Estimates, from a fitted model

For each compound: ML-estimated band-gap energy [electron volts]; ML-estimated relative permittivity; ML-estimated Young's modulus [GPa]
K1.98Rb0.02Nd2Ti3O10 is 3.38 57 173
RbAsS2 is 2.41 10 18.9
rubidium niobium sulfide (Rb3NbS4) [P-43m] is 3.19 7.1 19.0
rubidium barium tin telluride (Rb4BaSn3Te9) is 1.13 11 21.4
AlH6F0.58Br0.42O4 is 6.66 5.3 43.3
Sb2FeSe4 is 0.48 31 35.4
CaYAgS3 is 2.77 14 80
TbTlSe4 is 1.22 20 47.3